These calculated values have been blurred a little, so none is exact

rock-salt MgO, F_O-Ti_Mg pair by approximate HSE06 (remark: at or just beyond a band edge in HSE06) -> transition level below conduction band (0/-1) 0.1 eV
bixbyite Y2O3, vacancy of O next to interstitial H by approximate HSE06 (remark: the atom fills the vacancy) -> ε(+1/-1) measured down from the conduction band edge 0.15 eV